Estimates for ideal, clean interfaces

- orthorhombic NiSi(111)/δ-NbN(100) interface: surrogate r2SCAN+rVV10 work of separation per unit area 2.58 J/m2
- cuprite Cu2O(110)/cubic ScNiBi(110) interface: surrogate r2SCAN+rVV10 work of separation per unit area 2.23 J/m2
- Fm-3m LaTe(100) on P213 PtAl(100): surrogate r2SCAN+rVV10 work of separation per unit area 1.75 J/m2
- WC-type MoP(10-10)/tetragonal RbAlF4(001) interface: surrogate r2SCAN+rVV10 (remark: this method failed a lab check: work of separation) work of separation per unit area 0.22 J/m2
- hexagonal Hf5Ge3(0001)/bcc Nb(100) interface: surrogate r2SCAN+rVV10 work of separation per unit area 3.78 J/m2
- hexagonal Ti(10-11)/orthorhombic InOF(100) interface: surrogate r2SCAN+rVV10 (remark: this method failed a lab check: work of separation) work of separation per unit area 4.29 J/m2
- cubic Ba2MgWO6(100)/cubic SiGe(110) interface: surrogate r2SCAN+rVV10 work of separation per unit area 1.14 J/m2
- I41md TaAs(101) on P4/mmm CoPt(100): surrogate r2SCAN+rVV10 work of separation per unit area 4.16 J/m2
- Hf(0001) on an Al-terminated Ta2AlC(0001) substrate: surrogate r2SCAN+rVV10 (remark: this method has passed no lab check, and failed one on pairs that react) interface separation energy 3.78 J/m2
- γ′-Cu3Al(021)/hexagonal C(0001) interface: surrogate r2SCAN+rVV10 work of separation per unit area 0.37 J/m2
- hexagonal HfB2(10-11)/cubic CoSi2(110) interface: surrogate r2SCAN+rVV10 work of separation per unit area 3.58 J/m2
- Pm-3m TbHg(110) on Cmc21 BaZnF4(010): surrogate r2SCAN+rVV10 (remark: this method failed a lab check: work of separation) work of separation per unit area 0.87 J/m2